Estimates for ideal, clean interfaces

[estimated r2SCAN+rVV10] CaCu5-type YCo5(11-21) grown on marcasite-type CuSe2(010): work of separation (WoS) = 2.71 J/m^2
[estimated r2SCAN+rVV10] cubic PtAl(111) grown on hexagonal LiPd(0001): work of separation (WoS) = 2.79 J/m^2
[estimated r2SCAN+rVV10] P-3m1 SrMg2As2(0001) on Fm-3m Cs2PbCl6(111): work of separation (WoS) = 1.12 J/m^2
[estimated r2SCAN+rVV10] cubic RhSi(111) grown on fcc Al(111): work of separation (WoS) = 3.37 J/m^2
[estimated r2SCAN+rVV10] P6/mmm YB2(11-20) on C2221 BaNb2O6(021) (remark: this method failed a lab check: work of separation): work of separation (WoS) = 1.72 J/m^2
[estimated r2SCAN+rVV10] Fm-3m LuS(100) on C2/m Ga2O3(100) (remark: this method failed a lab check: work of separation): work of separation (WoS) = 0.89 J/m^2
[estimated r2SCAN+rVV10] P6/mmm HfB2(10-11) on P63/mcm Hf5Ge3(10-10): work of separation (WoS) = 4.25 J/m^2
[estimated r2SCAN+rVV10] cubic La(100) grown on cubic BaSe(100) (remark: this method failed a lab check: work of separation): work of separation (WoS) = 0.75 J/m^2